Machine-learning estimates, not calculations

With ML-predicted r²SCAN+rVV10, we obtain for the cubic LaPb$_{3}$(110)/cubic ZrO$_{2}$(110) interface (remark: this method failed a lab check: work of separation) a work of separation per unit area of 1.51 J m⁻².

With ML-predicted r²SCAN+rVV10, we obtain for the Heusler Co$_{2}$MnGe(111)/bcc Mo(111) interface a work of separation per unit area of 5.27 J m⁻².

Calculations on the hexagonal Tc(10$\bar{1}$1)/tetragonal Mo$_{5}$Si$_{3}$(101) interface with ML-predicted r²SCAN+rVV10 yield a work of separation per unit area of 5.06 J m⁻².

With ML-predicted r²SCAN+rVV10, we obtain for Ti(0001) on Si-ended V3Si(111) (A15 structure) (remark: this method has passed no lab check, and failed one on pairs that react) an interface separation energy of 4.35 J m⁻².

With ML-predicted r²SCAN+rVV10, we obtain for the hexagonal Zr$_{5}$Ge$_{3}$(0001)/hexagonal PbI$_{2}$(0001) interface (remark: this method failed a lab check: work of separation) a work of separation per unit area of 1.55 J m⁻².

With ML-predicted r²SCAN+rVV10, we obtain for Pnma CoB(110) on Ia-3 La2O3(110) (remark: this method failed a lab check: work of separation) a work of separation per unit area of 2.14 J m⁻².

Calculations on the hexagonal Nb$_{3}$Se$_{4}$(10$\bar{1}$0)/tetragonal Sm$_{2}$O$_{2}$Te(103) interface with ML-predicted r²SCAN+rVV10 (remark: this method failed a lab check: work of separation) yield a work of separation per unit area of 1.04 J m⁻².

Calculations on the hcp Os(10$\bar{1}$1)/B20 PdGa(110) interface with ML-predicted r²SCAN+rVV10 yield a work of separation per unit area of 4.17 J m⁻².

With ML-predicted r²SCAN+rVV10, we obtain for Cmc21 Al4CO4(110) on P6322 BaAl2O4(10-10) a work of separation per unit area of 2.51 J m⁻².

Calculations on the B2 HoMg(110)/cubic Ba$_{3}$SnO(110) interface with ML-predicted r²SCAN+rVV10 yield a work of separation per unit area of 0.9 J m⁻².

With ML-predicted r²SCAN+rVV10, we obtain for the W-ended WC(0001)/Ca(111) interface (remark: this method has passed no lab check, and failed one on pairs that react) an interface separation energy of 2.27 J m⁻².

With ML-predicted r²SCAN+rVV10, we obtain for Pm-3m Ni3Ge(111) on Pm-3m TbHg(100) a work of separation per unit area of 3.23 J m⁻².